Predictions of a model fitted to DFT (not simulated directly):

ML-r2SCAN+rVV10 gives Na3In2Sb3 (R3m) an estimated band gap of 0.1 eV.
ML-r2SCAN with hybrid band edges predicts that the Si0.8Ta0.2O2.1/WSe2 monolayer interface (remark: a learned potential made the glass; this method failed a lab check) has an electron barrier of 1.3 eV.
ML-r2SCAN gives CaAgGa (Pnma) a bulk modulus of 58 GPa.
ML-r2SCAN predicts that H in Au at 500 K has a free energy of segregation to grain boundaries of -0.1 eV.